Estimated by a model fitted to DFT

* diamond (C), interstitial Be atom adjacent to Li at an interstitial site: ML-predicted HSE06 complex binding energy with E_F at mid-gap 0.52 eV